Machine-learning estimates, not calculations

Crystal	Method	Remark	Ideal work of separation (W_sep) [J/m²]
LuPd(110) (Pm-3m)/YZn(110) (Pm-3m) stack	ML-r2SCAN+rVV10	-	2.72
Fm-3m YP(100) on R3m InSe(0001)	ML-r2SCAN+rVV10	this method failed a lab check: work of separation	0.38
Al(110) (Fm-3m)/Sb2Se3(100) (Pnma) stack	ML-r2SCAN+rVV10	this method failed a lab check: work of separation	0.66
Cr2AlC(10-10) (P63/mmc)/RbLuO2(10-14) (R-3m) stack	ML-r2SCAN+rVV10	this method failed a lab check: work of separation	0.73
K3Bi(10-10) (P63/mmc)/Mg2Sn(111) (Fm-3m) stack	ML-r2SCAN+rVV10	-	0.49
Ni3Si(111) (Pm-3m)/GaSb(110) (F-43m) stack	ML-r2SCAN+rVV10	this method failed a lab check: work of separation	1.91
I4/mmm Pt2Si(100) on F-43m GaAs(100)	ML-r2SCAN+rVV10	this method failed a lab check: work of separation	1.7
Ir3Si(101) (I4/mcm)/ScB2(10-11) (P6/mmm) stack	ML-r2SCAN+rVV10	-	4.43